Neural-network predictions for real and hypothetical materials:

At the ML-DFT-r2SCAN level, monoclinic Yb₇CaC₆N₂ (space group P2/m) shows a formation enthalpy of -0.60 eV/atom.

According to ML-DFT-r2SCAN, a (110) slab of monoclinic CeSrNa₂S₄ (space group P2/m) has an ionization potential of 4.97 eV.

According to ML-DFT-r2SCAN, LaPSeO3 (space group P1) has an average electron effective mass of 4.3 mₑ.

According to ML-r2SCAN+rVV10 with HSE06 band edges, P4/nmm SnO(001) on R-3m RbErS2(10-14) (remark: 4f levels left out) has a VBO (SnO − RbErS₂) of 0.98 eV.

At the ML model of a dielectric-dependent hybrid + SOC level, Sr0.5Ca0.5ZrO3/LaScO3 on SmScO3(001) (remark: this method failed a lab check) shows a VBO (Sr₀.₅Ca₀.₅ZrO₃ − LaScO₃) of -0.60 eV.

At the ML-DFT-r2SCAN level, the (100) surface of GaSiAsO5 (space group P21/c) (from the bulk band edges) shows an ionization potential of 7.76 eV.

At the ML-r2SCAN+rVV10 level, amorphous Nb39Sr31Si30 oxide (remark: a learned potential made the glass) shows an E-modulus of 62 GPa.

According to ML-DFT-r2SCAN, amorphous Co79B12Cr9 (remark: a learned potential made the glass) has a ρ of 8.35 g/cm3.

According to ML-DFT-r2SCAN, amorphous SiO2/HfO2 with an oxide layer of 50% Gd and 50% In (remark: a learned potential made the glass; this method failed a lab check; the HfO2 is largely crystalline) has a ΔV_th of -0.289 V.

At the ML model of the study of adsorption in HSE06+D4 (starting from r2SCAN's structures) level, a (201) slab of orthorhombic AlGaCr₄ (space group Cmmm) shows a fluorine adsorption energy E_ads at the HSE06-D4 level of -1.55 eV.

According to ML-HSE06 + SOC, an InAlAs (In content 50%)/InGaAs (In content 81.25%) heterostructure on GaSb(001) (remark: this method failed a lab check) has a VBO (In₀.₅Al₀.₅As − In₀.₈₁₂₅Ga₀.₁₈₇₅As) of -0.16 eV.

At the ML-r2SCAN with HSE06 band edges level, VPd₃ on top of AlGaN₂(0001̄) (remark: this method failed a lab check) shows an electron injection barrier of 2.38 eV.